1. Co5FeS8 (F-43m), S vacancy, in the growth that favours it most: ML-r²SCAN with HSE06 band edges (remark: further charges may be stable) defect formation energy at mid-gap 2.03 eV
2. CuGaSnS4 (Imma): ML-r2SCAN high-frequency dielectric constant 9.0
3. NiGeF6 (P-31c), at 300 K: ML-r²SCAN+U κ_L (isotopically pure) 8.4 W/m·K
4. Cs2IrCl2F4 (I4/mmm): ML-r²SCAN+rVV10 shear modulus of elasticity 8.4 GPa
5. TbRu2Si2 (I4/mmm): ML-r2SCAN intraband plasma frequency 4.75 eV
6. PbTi0.75Sn0.25O3/NaSbO3 heterostructure, coherently strained to (001)-oriented BaTiO3: an ML model of a dielectric-dependent hybrid + SOC (remark: this method failed a lab check) conduction band step from PbSn0.25Ti0.75O3 to NaSbO3 -1.31 eV
7. BiScS2 (Pnma): ML-HSE06+D3 predicted electronic band gap 0.76 eV
8. Pd(111) on top of rock salt-type TaN(001): ML-r²SCAN+rVV10 (remark: this method failed a lab check) interface separation energy 3.77 J/m²
9. In0.875Ga0.125As/Zn0.6875Mg0.3125S0.75Te0.25 on GaSb(110): ML-HSE06 + SOC (remark: this method failed a lab check) valence band step from Zn0.6875Mg0.3125S0.75Te0.25 to In0.875Ga0.125As 0.58 eV
10. Pt2Ga3 on In2AsP(001): ML-r2SCAN specific interfacial energy 0.75 J/m²
11. La3PdPt2Bi3 (Fm-3m): ML-r2SCAN incompressibility 83 GPa
12. PbHfO3/SrSnO3 on K0.5Ag0.5NbO3(001): an ML model of a dielectric-dependent hybrid + SOC (remark: this method failed a lab check) conduction band step from PbHfO3 to SrSnO3 -0.04 eV
13. glassy SiO2-Y2O3-SrO (molar ratio 78.7:9.3:12): ML-r2SCAN (remark: a learned potential made the glass) energy of formation (E_form) -3.12 eV/atom
14. LaHfZr2P4 (P2/m): ML-r2SCAN incompressibility 121 GPa
15. glassy SiO2-MgO-Al2O3 (molar ratio 68.8:27.1:4.2): ML-r2SCAN (remark: a learned potential made the glass) predicted E_g (with band tails) 4.42 eV
16. YSn5 (Cmmm): ML-r2SCAN intraband plasma frequency 6.37 eV
17. cubic LuPd(100) on orthorhombic BaCO3(101): ML-r²SCAN+rVV10 with HSE06 band edges (remark: this method failed a lab check) electron injection barrier 1.13 eV
18. glassy Al0.72Sr0.17Si0.11O0.55N0.62: ML-r²SCAN+rVV10 (remark: a learned potential made the glass) formation energy relative to the pure elements -2.17 eV/atom
19. Rh2Sn in contact with AlGaN2(000-1): ML-r²SCAN with HSE06 band edges (remark: this method failed a lab check) electron injection barrier 2.75 eV
20. Ca2MgCu4Ga3 (P-4m2): ML-r2SCAN intraband plasma frequency 5.58 eV
21. Fm-3m BaF2(110) on Pnma Sr2Sn(001): ML-r²SCAN+rVV10 (remark: this method failed a lab check) work of separation per unit area 0.75 J/m²
22. CuTiMoS4 (Imma): ML-r2SCAN incompressibility 102 GPa
23. Sr5Zn7Ni4Sb3Pd3 (C2/m): ML-r²SCAN+rVV10 shear modulus of elasticity 27.3 GPa
24. glassy Ge35B33Zr21Co11: ML-r2SCAN (remark: a learned potential made the glass) formation energy relative to the pure elements -0.15 eV/atom
25. Al0.875In0.125N/GaN heterostructure, coherently strained to (10−10)-oriented Al0.1875Ga0.8125N: ML-HSE06 + SOC (remark: this method failed a lab check) valence band step from GaN to In0.125Al0.875N -0.49 eV
26. Ta3B3N (Cmcm): ML-r2SCAN room-temperature resistivity 29.6 μΩ-cm
27. W3Mo2O15 (P21/m), (001) surface, from the bulk band edges: ML-r²SCAN+U IP 8.55 eV
28. TmOsWO7 (P21): ML-HSE06 (remark: 4f levels left out) predicted electronic band gap 2.08 eV
29. Ca3V2Ni3Bi2O18 (P1): ML-r²SCAN+U predicted electronic band gap 0.68 eV
30. Sr6YGa(BO3)6 (R-3), one yttrium and one gallium atom with their lattice sites swapped, charge: 0: ML-r2SCAN formation energy of a close antisite pair 0.79 eV
31. β-Ga0.75Al1.25O3/β-In0.25Al0.75GaO3 heterostructure, coherently strained to (001)-oriented β-AlGaO3: an ML model of a dielectric-dependent hybrid + SOC (remark: this method failed a lab check) conduction band step from β-Al1.25Ga0.75O3 to β-Al0.75In0.25GaO3 -0.79 eV
32. KBa2LaBr8 (P2): ML-r²SCAN+U electron effective mass m* 38 mₑ